Wherever a method is named below, the value is a machine-learned estimate of what it would give, not a calculation or measurement. Some random noise has been added.

Note on a defect pair in SiGe (F-43m) with one La atom in place of a host Si atom next to substitutional Na on the Si site: defect binding energy (pair and separate parts all uncharged, positive means bound) with ML-predicted HSE06 is about 2.1 eV.
For the nearest-neighbour configuration of Cl on the O sublattice and an extra Nb atom between lattice sites in Y2O3, the binding energy (separated minus paired, all defects neutral) at the ML-predicted HSE06 level of theory is about -0.11 eV.
The ML-predicted r2SCAN result for the best-site segregation energy of a single vanadium interstitial at the interface between TiGe2 and Ge(111) (remark: an idealized interface) is about -2.7 eV.
Result for substitutional F on the Si site and Mn occupying one Si site side by side in silicon (remark: all defects neutral), ML-predicted HSE06 level, binding energy: 2.2 eV.
[ML-predicted r2SCAN] The relaxed work of separation (impurity left on the energetically preferred surface) for Ni(111) deposited over H at a coverage of 0.58 ML on rock salt-type VN(110) (remark: not checked against measurements) is 1.69 J/m².
In the case of N at a site normally held by Si paired with O occupying one Si site at nearest-neighbour distance in SiGe, ordered as zinc blende (the real alloy is random), the neutral-pair binding energy from ML-predicted HSE06 is 1.33 eV.
